These calculated values have been blurred a little, so none is exact

With approximate HSE06, we obtain for the Sc_Hf-Sr_Hf pair in polar orthorhombic HfO2 (remark: the host may rearrange around Sc_Hf–Sr_Hf(+2); the host may rearrange around Sc_Hf(+1); the host may rearrange around Sr_Hf(+2)) a pair binding energy for a Fermi level at the host's own trapped hole's level of 0.5 eV.

With approximate HSE06, we obtain for the first-neighbour pair formed by one Mg atom in place of a host Al atom and Hf occupying one Al site in α-Al2O3 a thermodynamic charge transition level (-1/-2) from the valence band of 7.74 eV.

With approximate r2SCAN, we obtain for the W_Ta-V_Ta pair in rock-salt TaC an energy barrier for diffusion (excluding formation) (in all three dimensions) of 4.79 eV.

Calculations on a nearest-neighbor pair of a vacant O site and substitutional Ta on the Hf sublattice in Hf0.5Zr0.5O2 in hafnia's polar orthorhombic form, with Hf and Zr in alternate (001) planes with approximate HSE06 (remark: some electrons of Ta_Hf–v_O(-5) may be the host's own; Ta_Hf–v_O(-5) may not be converged) yield a thermodynamic -3/-5 level above the valence band of 5.85 eV.